The (010) surface of Li3Sr2TaN4 (space group C2/c) (from the bulk band edges) was studied in ML-r²SCAN, where its ionization energy equals 2.54 eV.

The (110) surface of Al2GaAsP2 (space group F-43m) (from the bulk band edges) was studied in ML-HSE06, where its ionization energy equals 5.87 eV.

Within ML-HSE06, C₆H₆HgN₁₀O₂S (010) (space group P-1) (from the bulk band edges) is found to have an ionization energy of 6.80 eV.

The (101) surface of La6Y2Mg3CoO16 (space group Cc) (from the bulk band edges) was studied in ML-r2SCAN+U, where its ionization energy equals 4.81 eV.

Within ML-r²SCAN, Ni₂HfO₄ (133) (space group Fddd) (from the bulk band edges) is found to have an ionization energy of 5.92 eV.

Within ML-HSE06, molybdenum trioxide (100) (space group Ama2) (from the bulk band edges) is found to have an ionization energy of 9.24 eV.

Sr₂PdF₈ (010) (space group C2/m) (from the bulk band edges) was studied in ML-HSE06, where its ionization energy equals 9.50 eV.

The (110) surface of BaCu2O4 (space group I41/a) (from the bulk band edges) was studied in ML-r²SCAN, where its ionization energy equals 5.09 eV.

Within ML-r²SCAN, CdZn₂S₃ (210) (space group Fdd2) (from the bulk band edges) is found to have an ionization energy of 6.30 eV.

CaScSe₂F (103) (space group P4/nmm) (from the bulk band edges) was studied in ML-HSE06, where its ionization energy equals 5.74 eV.

Al₃₂Ge₁₅SiS₁₆ (112) (space group P-4) (from the bulk band edges) was studied in ML-HSE06, where its ionization energy equals 5.49 eV.

lithium thiogallate (100) (space group Pca2₁) (from the bulk band edges) was studied in ML-HSE06, where its ionization energy equals 7.26 eV.

The (100) surface of BaNpS3 (space group Pnma) (from the bulk band edges) was studied in ML-r2SCAN+rVV10, where its ionization energy equals 5.69 eV.

Within ML-r²SCAN, calcium hexafluorotitanate (10-11) (space group R-3) (from the bulk band edges) is found to have an ionization energy of 10.31 eV.

Within ML-r²SCAN, Li₁₄MgF₁₆ (001) (space group I4/mmm) (from the bulk band edges) is found to have an ionization energy of 7.95 eV.

Within ML-r²SCAN, the (111) surface of YCuF5 (space group C2/c) (from the bulk band edges) is found to have an ionization energy of 7.23 eV.

MgV₂O₂(PO₄)₂ (001) (space group P1) (from the bulk band edges) was studied in ML-r2SCAN+U, where its ionization energy equals 6.79 eV.

LiSrRhH₆ (110) (space group F-43m) (from the bulk band edges) was studied in ML-r²SCAN, where its ionization energy equals 6.04 eV.

Ba₂CuWO₆ (112) (space group I4/mmm) (from the bulk band edges) was studied in ML-HSE06, where its ionization energy equals 7.03 eV.

Within ML-r2SCAN+U, magnesium metagermanate (01-12) (space group R-3) (from the bulk band edges) is found to have an ionization energy of 7.32 eV.

BaMoF₆ (01-12) (space group R-3) (from the bulk band edges) was studied in ML-HSE06, where its ionization energy equals 7.04 eV.

Tl₂YNpO₈ (221) (space group Cmmm) (from the bulk band edges) was studied in ML-HSE06, where its ionization energy equals 7.37 eV.

MgZn₅O₆ (001) (space group Cm) (from the bulk band edges) was studied in ML-HSE06, where its ionization energy equals 6.94 eV.

Ba₂P₇Cl (100) (space group P2₁/m) (from the bulk band edges) was studied in ML-r2SCAN+rVV10, where its ionization energy equals 4.77 eV.